# ML estimates for materials that may not exist

According to ML-r2SCAN+rVV10, a stack of two Ta2PtSe6 monolayers (remark: this method failed a lab check) has a separation energy per unit area of 0.343 J/m².

At the ML-r2SCAN with HSE06 band edges level, a VIr3 contact on GaAs (110) (remark: this method failed a lab check) shows an electron barrier height of 0.51 eV.

At the ML model of a learned potential level, amorphous Sb94Ta6 oxide shows a mass density of 4.56 g cm⁻³.

At the ML-r²SCAN level, mercuric oxide in P41, No. 76 shows an electron effective mass m* of 0.71 m_0.

At the ML-r²SCAN level, Ca2PtGa7 in P-4m2 shows an estimated band gap of 0.00 eV.

At the ML-HSE06 + spin-orbit coupling level, GaAs/Hg0.3125Zn0.6875S on GaAs(001) (remark: this method failed a lab check) shows a valence band offset of GaAs with respect to Hg0.3125Zn0.6875S of 1.05 eV.

According to ML-HSE06 + spin-orbit coupling, GaSb/Zn0.25Mg0.75Se on Hg0.125Mg0.875Se(001) (remark: this method failed a lab check) has a valence band offset of GaSb with respect to Zn0.25Mg0.75Se of 2.29 eV.

According to ML-r²SCAN, Mn2Cd4NiPd in I-4, No. 82 has an estimated band gap of 0.00 eV.